# Predictions of a model fitted to DFT for possibly hypothetical materials (not calculations)

- In₂GeSe₄ (space group C2/m): ML-DFT-r2SCAN hole mass 0.34 m_e
- WV₆Cs₂Se₁₁S₅ (space group Cc): ML-DFT-r2SCAN hole mass 5.6 m_e
- SnZnCaAs₂ (space group R-3): ML-HSE06 with spin-orbit coupling where it matters, averaged at 300 K, over all directions mean hole mass in HSE06 0.297 mₑ
- TlNa₃I₆ (space group P4₁2₁2): ML-r2SCAN+rVV10 hole mass 2.20 m_e
- Ga₂Mg₂O₅ (space group Pbam): ML-DFT-r2SCAN hole mass 2.93 m_e
- CoPdLi₂F₆ (space group P2₁/c): ML-r2SCAN+U hole mass 9.2 m_e
- Er4N2SeS2 (space group C2/m): ML-DFT-r2SCAN hole mass 0.64 m_e
- RbCsO₂ (space group Pnma): ML-r2SCAN+rVV10 hole mass 6.3 m_e
- RbPaCl5 (space group C2/c): ML-r2SCAN+rVV10 hole mass 48 m_e
- PdK₅O₂I (space group P4/mmm): ML-r2SCAN+rVV10 hole mass 6.2 m_e
- FeBiO2(BrO3) (space group Cm): ML-r2SCAN+rVV10 hole mass 2.87 m_e
- MoTa₂O₈ (space group P1): ML-r2SCAN+rVV10, averaged at 300 K mean hole mass 3.7 mₑ
- AgLi₃O₂ (space group Ibam): ML-DFT-r2SCAN hole mass 1.00 m_e
- Li3AlAs2 (space group Ibam): ML-DFT-r2SCAN hole mass 0.62 m_e
- WVMg₂O₆ (space group P-1): ML-r2SCAN+U hole mass 4.9 m_e
- CuYRaSe₃ (space group Cmcm): ML-DFT-r2SCAN hole mass 0.76 m_e
- Hg₄ZnMg₃S₈ (space group I-42d): ML-DFT-r2SCAN hole mass 1.19 m_e
- C₁₂H₁₀CdLu₂O₈ (space group P2/c): ML-r2SCAN+rVV10 hole mass 5.2 m_e
- RbSnCl3 (space group P4/m): ML-r2SCAN+rVV10 hole mass 0.68 m_e
- Ga₂Mn₂SrTe₂Br₁₆ (space group Pbca): ML-r2SCAN+U+rVV10 hole mass 10.2 m_e
- rubidium perchlorate (space group P-3m1): ML-r2SCAN+rVV10 hole mass 9.2 m_e
- UCe₂Rb₃S₆ (space group C2/c): ML-r2SCAN+rVV10 hole mass 17.0 m_e
- Li₅SbSe (space group I4₁md): ML-DFT-r2SCAN hole mass 0.55 m_e
- Li3WO4F (space group Pnma): ML-DFT-r2SCAN hole mass 4.7 m_e